Estimates, from a fitted model

Columns: ML-estimated resistivity [μΩ·cm]; ML-estimated melting point [K]; ML-estimated energy of formation [eV per atom]
SrCu2Sn3Au15: 25.0, 1000, -0.14
BiPt2: 73, 1300, -0.16
Mn2C: 137, 1600, -0.11
Fe5C2: 112, 1400, 0.07
SGa2: 42.3, 840, -0.50
NdAl4Sn2Pd: 48.1, 1300, -0.56
HoB2Cu2C: 51, 1700, -0.36
Y5Sc: 77, 1600, -0.09
CeCuB4: 49.7, 2100, -0.54
P6/mmm LuB2Ir3: 80, 2500, -0.65
PdPtSi: 57, 1500, -0.71
CeNi2B2N: 41.9, 1800, -0.8
CaSi2Ag2: 13.1, 1300, -0.27
Eu2Mg3Cu9Si7: 30.9, 1300, -0.34
Y3AlRu: 155, 1300, -0.45
Hg0.96Bi0.04: 64, 370, -0.01
Co5SiB2: 67, 1500, -0.34
Ni2Au: 11.8, 1400, 0.02
La0.41Lu0.59As: 137, 2300, -1.6
BaCu2Rh9: 28.9, 1600, -0.06
Na3CeGa3Si4: 175, 1100, -0.31
Nb0.8Ge0.2: 84, 2200, -0.26
Mo3SiO: 73, 2000, -0.72
Cu6Ge5: 20.5, 810, -0.02
YV2Ge2: 81, 2000, -0.62
SmFe2Sn2: 231, 1500, -0.34
Sn4Ge3: 38.2, 650, 0.03
Hf0.3Nb0.7C0.94: 55, 3600, -0.9
Rb24Pb136: 73, 580, -0.12
Zr0.92Pt0.08C0.967: 79, 3200, -1.0
Os0.6C0.4B2: 46.0, 2100, -0.16
Eu2Zn3Co9As7: 156, 1300, -0.46